Surrogate-model predictions

cubic Bi4Si3O12(110)/rhombohedral IrF3(10-14) junction / ML-predicted r2SCAN+rVV10 / interfacial work of separation 2.1 J m⁻²
hexagonal Nb5N6(10-12)/tetragonal TiGa3(101) junction / ML-predicted r2SCAN+rVV10 / interfacial work of separation 2.8 J m⁻²
cubic Cu(100)/orthorhombic CaSnO3(010) junction / ML-predicted r2SCAN+rVV10 (remark: this method failed a lab check: work of separation) / interfacial work of separation 1.8 J m⁻²
P63/mmc SrAgP(10-12) on P-3m1 MgBe2N2(10-11) / ML-predicted r2SCAN+rVV10 / interfacial work of separation 0.7 J m⁻²